Crystal, Symmetry, Case, Theory, Remark, Result
Ba impurity in Ti at T = 550 K, -, -, ML-r²SCAN, -, free energy change per solute atom on segregation from the bulk to grain boundaries -0.6 eV
film of TiNb3O6(10-11) [R-3] on Cu3NbSe4(110) [P-43m], -, -, ML-r2SCAN+rVV10, this method failed a lab check, work of separation 0.9 J m-2
amorphous As46S20Te34, -, -, ML-r2SCAN+D3, a learned potential made the glass, E_form 0.1 eV/atom
monoclinic La2PbTe4, No. 12, -, ML-r2SCAN+rVV10, -, electron effective mass m* 0.5 mₑ
ML BiOBr contacted by Ti3C2Cl2, -, -, ML-r2SCAN+rVV10 with HSE06 band edges, this method failed a lab check, electron Schottky barrier -0.2 eV
rhombohedral TiNb3AgS8, No. 160, -, ML-r2SCAN+rVV10, -, plasma frequency 2.0 eV
interface between Yb and AlGaN2(0001), -, -, ML-r2SCAN with HSE06 band edges, this method failed a lab check, electron Schottky barrier 1.0 eV
triclinic SnZn4Li7FrSe5S4, No. 2, -, ML-r²SCAN, without LO-TO splitting, highest optical phonon frequency at Γ 390 1/cm
orthorhombic GeO2, No. 29, C_{O} defect, ML-r2SCAN with HSE06 band edges, further charges may be stable, acceptor level (0/-1) above E_v 3.7 eV
orthorhombic Nb5V, No. 65, (110) facet, ML-r²SCAN, -, WF 3.9 eV
film of NaCl(100) [Fm-3m] on LiAlSi(110) [F-43m], -, -, ML-r2SCAN+rVV10, this method failed a lab check, work of separation 0.3 J m-2
rhombohedral BaB2S4, No. 148, "(11-20) facet, from the bulk band edges", ML-r²SCAN, -, IP 6.1 eV
monoclinic Pa4Lu2Ba3SeO17, No. 12, at 300 K, ML-r²SCAN, -, κ_L (isotopically pure) 2.2 W/m·K
orthorhombic Ga2SrO4, No. 62, at 300 K, ML-r²SCAN, -, κ_L (isotopically pure) 7 W/m·K
orthorhombic Ru2Ge, No. 62, -, ML-r²SCAN, -, shear elastic modulus 99 GPa
Bi2GaZrVO9, Cm, -, ML-r2SCAN+rVV10, -, E_f -2.3 eV/atom